Estimates for ideal, clean interfaces

Crystal; Theory; Remark; Work of separation [J/m2]
hexagonal MgB2(0001) on top of monoclinic Ca3V2O8(100); ML-estimated r2SCAN+rVV10; this method failed a lab check: work of separation; 1
P21/c Pd7Se2(100) on Pm-3m Fe4N(111); ML-estimated r2SCAN+rVV10; -; 3.5
orthorhombic Cu2GeTe3(010) on top of B2 YbIn(110); ML-estimated r2SCAN+rVV10; -; 1.3
Cu3Au(111) deposited on anti-anatase-type Mo2N(100); ML-estimated r2SCAN+rVV10; this method has passed no lab check, and failed one on pairs that react; 2.9
orthorhombic Ba2ZnBi2(011) on top of zinc-blende BN(110); ML-estimated r2SCAN+rVV10; -; 0.8
cubic CdF2(110) on top of cubic ScPdSb(110); ML-estimated r2SCAN+rVV10; -; 1.7
Pd(001) deposited on sinoite-type Si2N2O(010); ML-estimated r2SCAN+rVV10; this method failed its lab check; 2.2
hexagonal Ta2AlC(0001) on top of trigonal SrMg2As2(10-11); ML-estimated r2SCAN+rVV10; this method failed a lab check: work of separation; 1.7
tetragonal WSi2(001) on top of cubic Nb3Sn(110); ML-estimated r2SCAN+rVV10; -; 5
D8m W5Si3(110) on top of tetragonal CdSnP2(110); ML-estimated r2SCAN+rVV10; this method failed a lab check: work of separation; 2.8
Ru(0001) deposited on Ga2O3(0001) (corundum type); ML-estimated r2SCAN+rVV10; this method failed a lab check: a work of adhesion's change between two substrates; 1.6
rhombohedral InSe(0001) on top of orthorhombic CaSO4(001); ML-estimated r2SCAN+rVV10; -; 0.2
hexagonal CaP(10-10) on top of cubic Rb2S(110); ML-estimated r2SCAN+rVV10; -; 1.1
bct In(001) on top of cubic LaPt2(111); ML-estimated r2SCAN+rVV10; -; 2.3
tetragonal SrGa4(101) on top of orthorhombic ScAlO3(001); ML-estimated r2SCAN+rVV10; this method failed a lab check: work of separation; 0.9
t-ZrO2(001) on top of rhombohedral NaHF2(01-12); ML-estimated r2SCAN+rVV10; -; 0.6
Pbcn V2C(010) on R-3m KPrTe2(10-14); ML-estimated r2SCAN+rVV10; this method failed a lab check: work of separation; 1.8
orthorhombic PtSi(011) on top of orthorhombic BeSiN2(100); ML-estimated r2SCAN+rVV10; this method failed a lab check: work of separation; 2.3
F-43m InAs(111)A on F-43m GaSb(111)A; ML-estimated r2SCAN+rVV10; -; 1.5
NaCl-type InTe(100) on top of tetragonal ZnGa2Te4(100); ML-estimated r2SCAN+rVV10; this method failed a lab check: work of separation; 0.4
monoclinic LuNbO4(110) on top of trigonal MgBe2N2(0001); ML-estimated r2SCAN+rVV10; -; 1
P21/m HfTe3(001) on Fm-3m NdSe(100); ML-estimated r2SCAN+rVV10; -; 1.1
I4/mcm Hf2Si(211) on Fm-3m Au(100); ML-estimated r2SCAN+rVV10; -; 3.6
Ru(0001) deposited on B-terminated rhenium diboride-type ReB2(0001); ML-estimated r2SCAN+rVV10; this method has passed no lab check, and failed one on pairs that react; 4
cubic YZn(110) on top of cubic SrHg(110); ML-estimated r2SCAN+rVV10; -; 1.6
Li(110) deposited on N-terminated ε-Fe2N-type Ta2N(11−21); ML-estimated r2SCAN+rVV10; this method has passed no lab check, and failed one on pairs that react; 2.1
Pt(111) on Mg-ended MgB2(0001) (aluminium diboride structure); ML-estimated r2SCAN+rVV10; this method has passed no lab check, and failed one on pairs that react; 4.3
trigonal MgAl2C2(0001) on top of α-CaF2(111); ML-estimated r2SCAN+rVV10; -; 0.5
Re(0001) deposited on tungsten carbide-type MoC(10−11); ML-estimated r2SCAN+rVV10; this method has passed no lab check, and failed one on pairs that react; 4.9
tetragonal YB4(100) on top of trigonal Nd2O2S(0001); ML-estimated r2SCAN+rVV10; this method failed a lab check: work of separation; 1.8
I4/m Nb5Te4(100) on P4/mbm Hf3Ge2(110); ML-estimated r2SCAN+rVV10; -; 2.4
I41/amd YSi2(001) on P6222 NbSi2(0001); ML-estimated r2SCAN+rVV10; -; 2.6